ML-r²SCAN+rVV10 with HSE06 band edges predicts that MgAg(111) (Pm-3m)/K2O(111) (Fm-3m) (remark: this method failed a lab check) has an electron injection barrier of 1.77 eV.

ML-r²SCAN+rVV10 with HSE06 band edges predicts that CoPt(001) (P4/mmm)/BaMg2P2(0001) (P-3m1) (remark: this method failed a lab check) has an electron injection barrier of 0.29 eV.

ML-r²SCAN+rVV10 with HSE06 band edges gives In(001) (I4/mmm)/LiH(100) (Fm-3m) (remark: this method failed a lab check) an electron injection barrier of 2.03 eV.

ML-r²SCAN+rVV10 with HSE06 band edges predicts that TiSi(001) (Pnma)/KN3(112) (I4/mcm) (remark: this method failed a lab check) has an electron injection barrier of 2.19 eV.

ML-r²SCAN+rVV10 with HSE06 band edges predicts that TaRu(101) (P4/mmm)/GaSe(0001) (P63/mmc) (remark: this method failed a lab check) has an electron injection barrier of 0.78 eV.

ML-r²SCAN+rVV10 with HSE06 band edges predicts that Lu(0001) (P63/mmc)/Si3N4(10-10) (P31c) (remark: this method failed a lab check) has an electron injection barrier of 3.34 eV.

ML-r²SCAN+rVV10 with HSE06 band edges gives LaRh2(110) (Fd-3m)/BP(111)A (F-43m), coincidence cell 3 (remark: this method failed a lab check) an electron injection barrier of 1.16 eV.

ML-r²SCAN+rVV10 with HSE06 band edges predicts that Ag2F(10-10) (P-3m1)/ZnS(110) (F-43m) (remark: this method failed a lab check) has an electron injection barrier of 2.20 eV.

ML-r²SCAN+rVV10 with HSE06 band edges gives Ta3S2(010) (Aem2)/Cu3TaS4(110) (P-43m) (remark: this method failed a lab check) an electron injection barrier of 2.08 eV.

ML-r²SCAN+rVV10 with HSE06 band edges gives Al(110) (Fm-3m)/MgF2(100) (P42/mnm), coincidence cell 2 (remark: this method failed a lab check) an electron injection barrier of 2.08 eV.

ML-r²SCAN+rVV10 with HSE06 band edges predicts that FePt(101) (P4/mmm)/Be2C(111) (Fm-3m) (remark: this method failed a lab check) has an electron injection barrier of 1.28 eV.

ML-r²SCAN+rVV10 with HSE06 band edges gives FeAl3Si2(110) (Pbcn)/PtO2(110) (Pnnm) (remark: this method failed a lab check) an electron injection barrier of 0.88 eV.

ML-r²SCAN+rVV10 with HSE06 band edges gives Sb(0001) (R-3m)/Y2GeO5(20-1) (C2/c) (remark: this method failed a lab check) an electron injection barrier of 2.18 eV.

ML-r²SCAN+rVV10 with HSE06 band edges predicts that HoTe(100) (Fm-3m)/ZnCr2O4(111) (Fd-3m) (remark: this method failed a lab check; 4f levels left out) has an electron injection barrier of 1.61 eV.

ML-r²SCAN+rVV10 with HSE06 band edges gives Pnma Ni2Si(100) on I4/mmm Ba4As2O(101) (remark: this method failed a lab check) an electron injection barrier of 0.39 eV.

ML-r²SCAN+rVV10 with HSE06 band edges gives Pnma ZrPtGe(001) on Fm-3m Rb2PtCl6(111) (remark: this method failed a lab check) an electron injection barrier of 0.40 eV.